Estimates for ideal, clean interfaces

Calculations on cubic KCl (100) with a SiC (110) [F-43m] overlayer with ML-estimated r2SCAN+rVV10 yield a work of interfacial separation of 0.7 J m-2.
With ML-estimated r2SCAN+rVV10, we obtain for Pm-3m TiRu(110) on P4/mmm CoPt(100) a work of interfacial separation of 4.75 J m-2.
Calculations on a film of Ce (111) on SiO2 (001) (α-cristobalite structure) with ML-estimated r2SCAN+rVV10 (remark: this method failed a lab check: a work of adhesion's change between two substrates) yield a work of separation (WoS) of 2.83 J m-2.
Calculations on monoclinic NbTe2 (10-1) with an orthorhombic ScGe2 (010) overlayer with ML-estimated r2SCAN+rVV10 yield a work of interfacial separation of 1.2 J m-2.
Calculations on Fd-3m LaRu2(100) on Fddd BaAu2P4(001) with ML-estimated r2SCAN+rVV10 (remark: this method failed a lab check: work of separation) yield a work of interfacial separation of 2.93 J m-2.
With ML-estimated r2SCAN+rVV10, we obtain for orthorhombic MoGe2 (100) with a hexagonal Zr (10-10) overlayer a work of interfacial separation of 3.67 J m-2.
With ML-estimated r2SCAN+rVV10, we obtain for tetragonal Ag2ZnSnS4 (001) with a cubic Pt (100) overlayer (remark: this method failed a lab check: work of separation) a work of interfacial separation of 1.61 J m-2.
With ML-estimated r2SCAN+rVV10, we obtain for tetragonal In (101) with a rhombohedral Zr3O (0001) overlayer a work of interfacial separation of 3.01 J m-2.
Calculations on a film of Y (0001) on SrVO3 (110) (cubic perovskite structure) with ML-estimated r2SCAN+rVV10 (remark: this method has passed no lab check, and failed one on pairs that react) yield a work of separation (WoS) of 2.71 J m-2.
Calculations on Pm-3m Ti3AlC(110) on Pm-3m LuPd(110) with ML-estimated r2SCAN+rVV10 yield a work of interfacial separation of 3.03 J m-2.
With ML-estimated r2SCAN+rVV10, we obtain for cubic V3Sb (100) with a cubic Fe3Si (100) overlayer a work of interfacial separation of 4.44 J m-2.
With ML-estimated r2SCAN+rVV10, we obtain for SiO2 (001) [I-42d] with a cubic Co (100) overlayer (remark: this method failed a lab check: work of separation) a work of interfacial separation of 2.24 J m-2.